Rough figures, taken from calculations and perturbed at random.

The approximate DFT-HSE06 functional places the metastable E(3+/2+) - E_VBM for substitutional nitrogen on the oxygen site neighboring a gallium monovacancy in ZnGaInO4 (#10, ordered alloy phase) (remark: the host may rearrange around N_O–v_Ga(+2)) at 0.63 eV.
Approximate PBE0 puts the metastable E(+/0) - E_VBM for substitutional nitrogen on the oxygen site neighboring interstitial lithium in monoclinic HfO2 (#14) at about 1.77 eV.
For the metastable acceptor ionization energy (0/-) of substitutional germanium on the silicon site neighboring substitutional germanium on the silicon site in β-Si3N4 (#176), approximate DFT-HSE06 yields about 5.0 eV.
As for substitutional germanium on the aluminum site neighboring interstitial nitrogen in wurtzite AlN (#186) (remark: the host may rearrange around Ge_Al–N_i(-4); Ge_Al–N_i(-4) may not be converged), the metastable E(3-/4-) - E_VBM with approximate DFT-r2SCAN comes out at about 3.9 eV.
Applied to N on O's site next to O on N's site in Si2N2O (Cmc21), approximate DFT-r2SCAN gives the metastable E(-/2-) - E_VBM as about 3.7 eV.
Estimated metastable E(3+/2+) - E_VBM for substitutional carbon on the oxygen site in monoclinic ZrO2 (approximate PBE0): 3.2 eV.
Property: metastable acceptor ionization energy (0/-); system: substitutional aluminum on the hafnium site neighboring substitutional gallium on the hafnium site in ZrHfO4 (#7, ordered alloy phase) (remark: the host may rearrange around Al_Hf–Ga_Hf(0)); approximate DFT-HSE06 value: 2.17 eV.
